Surrogate-model predictions for known or invented materials.

Crystal; Space group; Method; Remark; Result
BP; P63mc; ML-DFT (r2SCAN); -; shear elastic modulus 171 GPa
RhSr on amorphous ZrO2; -; ML-DFT (r2SCAN); a learned potential made the glass; unrelaxed Wad 2.57 J/m²